Read every value below as a machine-learned estimate of what the stated method would give, not as a calculation or measurement. Some random noise has been added.

Modelling the Nb(110)-on-N-ended ε-Fe2N-type Ta2N(-12-11) interface carrying Ti at a dose of 7.8e14 cm^-2 (remark: not checked against measurements) with ML-r2SCAN, one finds that the relaxed work of adhesion is 3.3 J/m².
Note on Al(001) on TiSi2(001) (C49 structure) with 3.2e14 C atoms per square centimetre where the two meet (remark: this method has passed no lab check, and failed one on pairs that react): interfacial work of separation with ML-r2SCAN+rVV10 is 2.24 J/m2.
For the film-substrate work of separation (including relaxation, with the impurity remaining on the surface where it is more stable) of an overlayer of Nb(110) on TiN(110) (rock salt structure) with Si impurities at 2.3e14 cm⁻² at the buried interface (remark: not checked against measurements), ML-r2SCAN yields 3.30 J/m².
This section concerns Au(111) on Pt-ended delafossite-type PtCoO2(0001) with B at 0.57 monolayer coverage trapped beneath the film (remark: this method has passed no lab check, and failed one on pairs that react), whose work of separation after relaxation in ML-r2SCAN+rVV10 is 2.3 J/m2.
Checked the ML-r2SCAN impurity-modified work of separation for an overlayer of Au(001) on Pd2Si(11-21) (Fe2P structure) with 4.7e14 atoms/cm² of S at the buried interface (remark: not checked against measurements) and got 0.8 J/m².
[ML-r2SCAN+rVV10] The relaxed work of separation (impurity left on the energetically preferred surface) for Os(0001) in contact with caesium chloride-type RuSi(110) across an interface containing C impurities at 1.2e15 cm⁻² (remark: this method has passed no lab check, and failed one on pairs that react) is 3.4 J/m².
Question: For the Ni(111)/bismite-type Bi2O3(-101) junction incorporating 5.0 atoms/nm² of B (remark: not checked against measurements), what is the work of separation in ML-r2SCAN? Answer: about 1.1 J/m².
Turning to Pt3Sn(111) deposited over 0.83 ML of H on thortveitite-type Y2Si2O7(110) (remark: not checked against measurements), the ML-r2SCAN relaxed work of separation (impurity left on the energetically preferred surface) amounts to 0.4 J/m².
Checked the ML-r2SCAN relaxed separation work for Sn(100) in contact with 4H-type SiC(11-20) across an interface containing S at 10.3 atoms per nm² (remark: not checked against measurements) and got 0.2 J/m2.
According to ML-r2SCAN, the relaxed separation work for NiAl(110) on ReB2(11-20) (rhenium diboride structure) with 0.42 ML of C trapped beneath the film (remark: not checked against measurements) equals about 2.6 J/m2.
Evaluating the relaxed separation work (lower of the values for leaving the impurity on the film or on the substrate) for the Co(0001)/rock salt-type BaO(001) interface with an amount of Cl equivalent to 1/2 ML (remark: this method failed a lab check: a work of adhesion's change between two substrates) with ML-r2SCAN+rVV10 gives 0.68 J/m2.
We report the ML-r2SCAN work of separation (relaxed separated slabs minus the joined interface, per unit area, with the impurity on its preferred side) for Re(0001) bonded to wurtzite-type AlN(11-20) with S impurities at 1.0e15 cm⁻² in between (remark: not checked against measurements) as about 0.3 J/m2.
At the ML-r2SCAN+rVV10 level, the separation energy per unit area (after relaxation, impurity kept on the side that minimizes the energy) for an interface holding 1/3 ML of H between Ir(111) and V-ended aluminium diboride-type VB2(0001) (remark: this method has passed no lab check, and failed one on pairs that react) is 4.8 J/m².
Result for an overlayer of Cu(001) on CaF2(111) (fluorite structure) with H at 6.6 atoms per nm² at the buried interface (remark: not checked against measurements), ML-r2SCAN level, relaxed adhesion energy (work per area to split the interface, minimized over which surface keeps the impurity): about 0.4 J/m².
For a film of CuAu(101) on TiSi(210) (FeB structure) with 0.41 ML of C at the interface (remark: this method has passed no lab check, and failed one on pairs that react), the separation energy per unit area (after relaxation, impurity kept on the side that minimizes the energy) expected from ML-r2SCAN+rVV10 is about 2.1 J/m2.
For reference, the ML-r2SCAN separation energy per unit area (after relaxation, impurity kept on the side that minimizes the energy) for the Pb(111)/Sr-ended SrVO3(001) (cubic perovskite structure) interface after the addition of an amount of B equivalent to 1.67 ML (remark: not checked against measurements) is 0.85 J/m².
For the relaxed adhesion energy (work per area to split the interface, minimized over which surface keeps the impurity) for tetragonal zirconia-type HfO2(101) covered first with 5.6 atoms of O per square nanometre and then with CuPd(110) (remark: not checked against measurements), the ML-r2SCAN value is 1.1 J/m².
